{"compound": "Ba2 Si1 (101)", "space_group": "Pnma", "system": "from the bulk band edges", "method": "ML-HSE06 hybrid DFT", "ionisation energy [eV]": 2.27}
{"compound": "Cu2 Na2 Se4 Th1 (131)", "space_group": "C2/m", "system": "from the bulk band edges", "method": "ML-r2SCAN meta-GGA", "ionisation energy [eV]": 4.39}